Surrogate-model predictions

At the ML-predicted DFT-HSE06 level, a hydrogen interstitial next to a vanadium interstitial in 2H-WS₂ shows a complex binding energy (Hᵢ[0] + vanadiumᵢ[+] ⇌ (Hᵢ–vanadiumᵢ)[+], > 0 is attractive) of 1.55 eV.
According to ML-estimated DFT-HSE06, Ca on Hf's site next to Si on Hf's site in HfZrO4 in Pc (an ordered alloy) has a complex binding energy (Ca_Hf[0] + Si_Hf[0] ⇌ (Ca_Hf–Si_Hf)[0], > 0 is attractive) of 1.33 eV.
At the ML-DFT-HSE06 level, F_O-Te_O in alpha-quartz GeO₂ in P3₁21 shows a complex binding energy (Fermi level at the conduction band minimum, > 0 is attractive) of 1.14 eV.
According to estimated DFT-HSE06, Ga on Zn's site next to interstitial K in wurtzite ZnO in P63mc has a complex binding energy (Ga_Zn[+] + Kᵢ[+] ⇌ (Ga_Zn–Kᵢ)[2+], > 0 is attractive) of -0.5 eV.